Estimated by a model fitted to DFT

With ML-HSE, we obtain for N on Ge's site next to a vacancy of Ge in zinc-blende SiGe in F-43m (an ordered alloy) (remark: shallow levels aren't counted) a transition level above valence band (0/-1) of 0.36 eV.
With surrogate HSE, we obtain for phosphorus on the sulfur site next to the lithium interstitial in molybdenite (MoS2) in P63/mmc, #194 a binding energy (positive if they attract) (between neutral defects) of 2.02 eV.
With ML-predicted r²SCAN, we obtain for Ti_i diffusion in 4H-SiC in P63mc, #186 (q = 0) a migration barrier of 2.64 eV.
Calculations on Re migration by the vacancy mechanism in ZnTe in F-43m (zinc-blende, on Zn's site, paired with a vacancy of Zn, charge 0) with ML-r²SCAN yield a migration barrier of 1.79 eV.
With ML-estimated HSE, we obtain for Ru_i diffusion in monoclinic ZrO2 in P21/c, #14 (q = +2) a migration barrier of 3.41 eV.
With ML-predicted HSE, we obtain for iron on the indium site next to an oxygen monovacancy in InGaZnO4 in P2/m, #10 (an ordered alloy) a binding energy (positive if they attract) (between neutral defects) of 0.67 eV.
Calculations on iodine on the sulfur site next to magnesium on the tungsten site in tungstenite (WS2) in P63/mmc, #194 with ML-HSE yield a binding energy (positive if they attract) (I_S(+1) + Mg_W(-2) → I_S–Mg_W(-1)) of 1.38 eV.
With surrogate HSE, we obtain for hafnium on the silicon site next to sodium on the silicon site in quartz (SiO2) in P3221, #154 (remark: shallow levels aren't counted) a transition level above valence band (-2/-3) of 4.27 eV.
With ML-HSE, we obtain for hafnium on the aluminum site next to the cobalt interstitial in theta-Al2O3 (remark: shallow levels aren't counted) a transition level above valence band (0/-1) of 5.92 eV.
With ML-estimated HSE, we obtain for substitutional aluminum next to substitutional palladium in diamond-cubic Ge a binding energy (positive if they attract) (Al_Ge(-1) + Pd_Ge(-1) → Al_Ge–Pd_Ge(-2)) of 0.03 eV.
With estimated HSE, we obtain for germanium on the gallium site next to the fluorine interstitial in monoclinic Ga2O3 a binding energy (positive if they attract) (Fermi level at mid-gap) of 0.49 eV.
Calculations on sodium on the gallium site next to silicon on the arsenic site in ZB GaAs with ML-HSE yield a binding energy (positive if they attract) (Fermi level at the valence band's top) of 0.69 eV.
Calculations on aluminum on the titanium site next to the vanadium interstitial in rutile TiO2 with ML-HSE yield a binding energy (positive if they attract) (Al_Ti(-1) + vanadium_i(0) → Al_Ti–vanadium_i(-1)) of 0.28 eV.
Calculations on lanthanum on the gallium site next to tin on the gallium site in hexagonal GaN with estimated HSE yield a binding energy (positive if they attract) (between neutral defects) of 0 eV.
With ML-estimated r²SCAN, we obtain for interstitial vanadium diffusion in zinc-blende CdTe in F-43m, #216 (q = +4) a migration barrier of 1.31 eV.
Calculations on sodium on the yttrium site next to nickel on the yttrium site in cubic Y2O3 in Ia-3, #206 with surrogate HSE yield a binding energy (positive if they attract) (Na_Y(-2) + Ni_Y(-1) → Na_Y–Ni_Y(-3)) of -0.24 eV.
With surrogate r²SCAN, we obtain for Mo migration by the interstitial mechanism in LaAlO3 in R-3c (rhombohedral, charge +3) a migration barrier of 2.24 eV.
Calculations on diffusion of carbon-site selenium via carbon vacancies in diamond-cubic C in Fd-3m, #227 (q = -2) with estimated HSE yield a migration barrier of 9.04 eV.
Calculations on Pt_i diffusion in zinc-blende ZnS in F-43m, #216 (q = 0) with ML-estimated HSE yield a migration barrier of 0.81 eV.
Calculations on Co_i diffusion in hexagonal BN in P63/mmc, #194 (q = -1) with ML-predicted HSE yield a migration barrier of 0.24 eV.
With ML-HSE, we obtain for iodine on the oxygen site next to a tin monovacancy in cassiterite (SnO2) a binding energy (positive if they attract) (between neutral defects) of 5.25 eV.
With ML-estimated r²SCAN, we obtain for W_i diffusion in α-quartz GeO2 in P3121, #152 (q = +1) a migration barrier of 1.06 eV.
Calculations on aluminum on the indium site next to magnesium on the indium site in cubic InP in F-43m, #216 with surrogate HSE yield a binding energy (positive if they attract) (between neutral defects) of -0.01 eV.
Calculations on iodine on the oxygen site next to sulfur on the oxygen site in monoclinic HfO2 in P21/c, #14 with ML-predicted HSE yield a binding energy (positive if they attract) (between neutral defects) of 0.77 eV.